According to ML-r2SCAN, Ce2Al5Co3Pd5 [C2/m] has a Poisson's ratio ν of 0.323.

According to ML-r2SCAN, TiRh2 [Cmmm] has a Poisson's ratio ν of 0.311.

At the ML-r2SCAN level, UYNi2Ge4 [Amm2] shows a Poisson's ratio ν of 0.302.

According to ML-r2SCAN, ZnInOs3 [I4mm] has a Poisson's ratio ν of 0.312.

At the ML-r2SCAN level, Na8RhSi2O14 [C2] shows a Poisson's ratio ν of 0.283.

At the ML-r2SCAN+rVV10 level, C14H30Hf8O4V [P-1] shows a Poisson's ratio ν of 0.257.

According to ML-r2SCAN, HfFe4Th [Pm] has a Poisson's ratio ν of 0.293.

At the ML-r2SCAN level, MgSc4CdFe2Si4S2 [Pm] shows a Poisson's ratio ν of 0.237.

At the ML-r2SCAN level, NaGa [P21/m] shows a Poisson's ratio ν of 0.258.

At the ML-r2SCAN level, CaPtAu2Ga4 [R-3m] shows a Poisson's ratio ν of 0.363.

At the ML-r2SCAN level, CaTi2SnO6 [Amm2] shows a Poisson's ratio ν of 0.266.

At the ML-r2SCAN level, ZnIn [P4/mmm] shows a Poisson's ratio ν of 0.422.